Surrogate-model predictions

Zr(0001) deposited on Sr-terminated SrMoO3(001); surrogate r2SCAN+rVV10 (remark: this method has passed no lab check, and failed one on pairs that react); work of interfacial separation per unit area 1.94 J/m2
LaMg(111) [Pm-3m]/SmRh(110) [Pm-3m] stack; surrogate r2SCAN+rVV10; interface separation energy 2.15 J/m2
Li(110) [Im-3m]/TiAl3(112) [I4/mmm] stack; surrogate r2SCAN+rVV10; interface separation energy 1.64 J/m2
NbAu2(10-10) [P6/mmm]/RuO2(101) [P4_2/mnm] stack; surrogate r2SCAN+rVV10; interface separation energy 4.84 J/m2
Li(110) on Sn-ended SrSnO3(010) (orthorhombic perovskite structure); surrogate r2SCAN+rVV10 (remark: this method failed a lab check: a work of adhesion's change between two substrates); work of interfacial separation per unit area 3.09 J/m2
Mo2N(101) [I4_1/amd]/AlTi4N3(0001) [P6_3/mmc] stack; surrogate r2SCAN+rVV10; interface separation energy 4.66 J/m2
F-43m AlAs(110) on P-4m2 AlInAs2(100) [zincblende (110)]; surrogate r2SCAN+rVV10; interface separation energy 1.87 J/m2
Lu(10-10) [P6_3/mmc]/CaCd2As2(0001) [P-3m1] stack; surrogate r2SCAN+rVV10 (remark: this method failed a lab check: work of separation); interface separation energy 2.27 J/m2
Ag2SeO4(011) [Fddd]/ZnGa2O4(110) [Fd-3m] stack; surrogate r2SCAN+rVV10; interface separation energy 1.08 J/m2
R-3m NaHoS2(0001) on Pnma GeSe(100); surrogate r2SCAN+rVV10; interface separation energy 0.34 J/m2
TiSi2(021) [Cmcm]/In2Ge2O7(110) [C2/m] stack; surrogate r2SCAN+rVV10 (remark: this method failed a lab check: work of separation); interface separation energy 1.67 J/m2
Al(100) [Fm-3m]/ZnAs2(100) [P2_1/c] stack; surrogate r2SCAN+rVV10 (remark: this method failed a lab check: work of separation); interface separation energy 0.91 J/m2